Estimated by a model fitted to DFT

compound	functional	remark	result
face-centered cubic Pt(111)/cubic HfW2(110) junction	surrogate r²SCAN+rVV10	-	work of interfacial separation 6.3 J/m^2
cubic LuS(100)/cubic LaSb(100) junction	surrogate r²SCAN+rVV10	-	work of interfacial separation 0.8 J/m^2
Rh(111)/BaO(001) stack	surrogate r²SCAN+rVV10	this method failed a lab check: a work of adhesion's change between two substrates	work of separation (WoS) 1.1 J/m^2
tetragonal Y2BiO2(101)/β-Co(100) junction	surrogate r²SCAN+rVV10	-	work of interfacial separation 1.6 J/m^2
hexagonal Tc(10-10)/β-Mn-type Mo3Al2C(110) junction	surrogate r²SCAN+rVV10	-	work of interfacial separation 4.6 J/m^2
hexagonal Zn(0001)/face-centered cubic Pt(110) junction	surrogate r²SCAN+rVV10	-	work of interfacial separation 4.1 J/m^2
cubic Nb3Pt(111)/tetragonal Ni3P(110) junction	surrogate r²SCAN+rVV10	-	work of interfacial separation 3.9 J/m^2
R-3m RbNdO2(10-14) on C2221 Y3TaO7(100)	surrogate r²SCAN+rVV10	-	work of interfacial separation 1.3 J/m^2
Im-3m Ta(100) on I41md TaP(103)	surrogate r²SCAN+rVV10	-	work of interfacial separation 4.1 J/m^2
monoclinic Pt3Si(11-1)/hexagonal Re(0001) junction	surrogate r²SCAN+rVV10	-	work of interfacial separation 4.7 J/m^2
hexagonal La(0001)/orthorhombic Ru5Si3(010) junction	surrogate r²SCAN+rVV10	-	work of interfacial separation 3.6 J/m^2
hexagonal Be(10-11)/cubic InSb(111)A junction	surrogate r²SCAN+rVV10	this method failed a lab check: work of separation	work of interfacial separation 1.2 J/m^2
Cu3Au-type HfIr3(111)/monoclinic SrGa4O7(100) junction	surrogate r²SCAN+rVV10	this method failed a lab check: work of separation	work of interfacial separation 2.8 J/m^2
P-3m1 ZrTe2(0001) on I-42d CuInSe2(101)	surrogate r²SCAN+rVV10	this method failed a lab check: work of separation	work of interfacial separation 0.2 J/m^2
tetragonal NiSi3P4(100)/pyroxene-type BiGaO3(100) junction	surrogate r²SCAN+rVV10	-	work of interfacial separation 1.5 J/m^2
Pm-3m RuAl(110) on R-3m RbTmO2(10-14)	surrogate r²SCAN+rVV10	this method failed a lab check: work of separation	work of interfacial separation 1.1 J/m^2
cubic SiGe(110)/cubic K2SnCl6(110) junction	surrogate r²SCAN+rVV10	-	work of interfacial separation 0.7 J/m^2
trigonal SrMg2Sb2(0001)/trigonal MgO2H2(0001) junction	surrogate r²SCAN+rVV10	-	work of interfacial separation 0.5 J/m^2
rhombohedral Pt2Te3(0001)/orthorhombic perovskite BaPbO3(110) junction	surrogate r²SCAN+rVV10	this method failed a lab check: work of separation	work of interfacial separation 0.8 J/m^2
cubic Sc3InN(100)/orthorhombic Pd3S(001) junction	surrogate r²SCAN+rVV10	-	work of interfacial separation 3.4 J/m^2
hexagonal Y5Ge3(0001)/hexagonal Be(0001) junction	surrogate r²SCAN+rVV10	-	work of interfacial separation 2.1 J/m^2
cubic CoSi(110)/marcasite-type NiSb2(101) junction	surrogate r²SCAN+rVV10	-	work of interfacial separation 1.8 J/m^2
monoclinic TaSb2(20-1)/rhombohedral Sb2Te3(0001) junction	surrogate r²SCAN+rVV10	this method failed a lab check: work of separation	work of interfacial separation 0.4 J/m^2
Sr(001)/baddeleyite-structured ZrO2(001) stack	surrogate r²SCAN+rVV10	this method failed a lab check: a work of adhesion's change between two substrates	work of separation (WoS) 1.3 J/m^2